| compound | symmetry | method | result |
|---|---|---|---|
| In<sub>2</sub>Ni<sub>2</sub>Sb | C2/m | ML-DFT-r2SCAN | Re(ε) at 633 nm -2.0 |
| Br<sub>5</sub>I<sub>4</sub>Na<sub>7</sub>Sn | Cm | ML-DFT-HSE06 | estimated smallest same-k valence-to-conduction gap with SOC 3.41 eV |